# Values estimated by a neural network for known or invented materials (not first-principles results)

[ML-r2SCAN meta-GGA] hexagonal Sm₃MnCoS₇ (space group P6₃) (remark: 4f levels left out): gap slope with pressure = -32 meV/GPa